Rough figures, taken from calculations and perturbed at random.

In the approximate DFT-r2SCAN description of C_Al-Ge_Al in alpha-Al₂O₃ (R3̄c) (remark: C_Al–Ge_Al(-2) has rearranged away from the named sites; the host may rearrange around C_Al–Ge_Al(-2)), the binding energy for C_Al′ + Ge_Al′ → (C_Al-Ge_Al)′′ (positive if bound) is about 1.7 eV.
Estimated conduction band offset ΔEc (positive if lower in CaPdF₆) for Pnnm PtO2(010) on R-3 CaPdF6(12-32) (approximate r2SCAN+rVV10 with HSE06 band edges): about 0.2 eV.
In the approximate DFT-r2SCAN description of Asᵢ diffusion in HfO₄Zr (Pc, ordered ferroelectric, q=-1), the upper-bound migration barrier for 2D percolation within the (0 1 0) plane is 1.41 eV.
For diffusion of the Ta_Nb-V_Nb complex in Nb (Im3̄m, bcc), we find the approximate DFT-r2SCAN energy of the highest-lying transition state in which the impurity atom moves to be 0.57 eV.
The value we adopt for the approximate DFT-r2SCAN solute energy within Al₀.₂₅Ga₀.₇₅N referenced to that within GaN of Ge incorporated on Al or Ga sites at the Al₀.₂₅Ga₀.₇₅N/GaN(0001) heterojunction interface (2.85×10¹⁴ per cm²) is about 0.1 eV.
Note that the approximate DFT-r2SCAN partitioning energy (bulk GaAs minus bulk Ge) for F in an interfacial interstitial site of the GaAs/Ge(110) heterostructure (1.46×10¹⁴ per cm²) is -0.24 eV.
